Surrogate-model predictions for known or invented materials.

Compound  Symmetry  Case  Method  Phonon frequency below which 90% of the heat is carried [1/cm]
AuBaSe  F-43m, cubic  temperature: 300 K  ML-DFT (r2SCAN)  84
LiPO3  R-3, rhombohedral  temperature: 300 K  ML-DFT (r2SCAN)  264
Co4In5Rb10S13Br3  I4/m, tetragonal  temperature: 300 K  ML-DFT (r2SCAN)  81
CoCa2O4  Immm, orthorhombic  temperature: 300 K  ML-r2SCAN+U  312
LuPO4  I41/amd  at 300 K  ML-DFT (r2SCAN)  164
Zn2AsO4  C2/m, monoclinic  temperature: 300 K  ML-r2SCAN+U  262
Y7BaSb9S32  P-1, triclinic  temperature: 300 K  ML-r2SCAN+rVV10  98
AgPmBaO3  P2_1/m, monoclinic  temperature: 300 K  ML-DFT (r2SCAN)  155
CsCr3S5  C2/m  at 300 K  ML-DFT (r2SCAN)  181
Cu2Nd2O5  C2/m, monoclinic  temperature: 300 K  ML-DFT (r2SCAN)  254
Sn5Sr2Se6S3  P2, monoclinic  temperature: 300 K  ML-r2SCAN+rVV10  93
AsRu2Pb3Au3O12  P-4m2, tetragonal  temperature: 300 K  ML-DFT (r2SCAN)  307
Sr2Sb2O7  Fd-3m, cubic  temperature: 300 K  ML-DFT (r2SCAN)  195
NaBaAlWO6  C2221  at 300 K  ML-DFT (r2SCAN)  300
IrLiRb3O4  C2/c, monoclinic  temperature: 300 K  ML-DFT (r2SCAN)  206
Ca7ZrSc6O18  R-3, rhombohedral  temperature: 300 K  ML-DFT (r2SCAN)  226